# Estimates from a network trained on simulations

With ML-r2SCAN+rVV10 shifted to the HSE06 gap, we obtain for LaBiS₃ (Pnma, No. 62) an estimated optical absorption onset relative to E_g of 0.252 eV.

Calculations on SnH₃C₃BrO₅ (Cm, No. 8) with ML-r2SCAN+rVV10 shifted to the HSE06 gap yield an estimated optical absorption onset relative to E_g of 0.110 eV.

With ML-r2SCAN+U shifted to the HSE06 gap, we obtain for Zn2MnF6 (R3) an estimated optical absorption onset relative to E_g of 1.404 eV.

With ML-r2SCAN+rVV10 shifted to the HSE06 gap, we obtain for Sr5GeO6 (C2/m) an estimated optical absorption onset relative to E_g of 0.119 eV.

With ML-r2SCAN+rVV10 shifted to the HSE06 gap, we obtain for UP₂Se₇ (Fddd, No. 70) an estimated optical absorption onset relative to E_g of 0.107 eV.

Calculations on AgYMgP2 (P3m1) with ML-r2SCAN shifted to the HSE06 gap yield an estimated optical absorption onset relative to E_g of 0.887 eV.

With ML-r2SCAN shifted to the HSE06 gap + spin-orbit coupling, we obtain for LiRa₂NpO₆ (C2/m, No. 12) an estimated optical absorption onset relative to E_g of 0.286 eV.

Calculations on K₂CaCrF₆ (I4/mmm, No. 139) with ML-r2SCAN+U shifted to the HSE06 gap yield an estimated optical absorption onset relative to E_g of 1.425 eV.

Calculations on SrYGaO4 (Cmcm) with ML-r2SCAN shifted to the HSE06 gap yield an estimated optical absorption onset relative to E_g of 0.307 eV.

With ML-r2SCAN+rVV10 shifted to the HSE06 gap, we obtain for BiPSe₃ (Pnma, No. 62) an estimated optical absorption onset relative to E_g of 0.283 eV.

With ML-r2SCAN+U shifted to the HSE06 gap, we obtain for SbTa₂O₅N (Cm, No. 8) an estimated optical absorption onset relative to E_g of 0.355 eV.

Calculations on RbMoBr₃Cl₃ (Cm, No. 8) with ML-r2SCAN+U+rVV10 shifted to the HSE06 gap yield an estimated optical absorption onset relative to E_g of 0.149 eV.